Surrogate-model predictions

{"compound": "cubic NbC(100) on a cubic Ag2O(100) substrate", "method": "surrogate r²SCAN+rVV10", "remark": "this method failed a lab check: work of separation", "work of separation [J/m²]": 2.48}
{"compound": "cubic C(100) on a tetragonal BaS3(001) substrate", "method": "surrogate r²SCAN+rVV10", "work of separation [J/m²]": 1.61}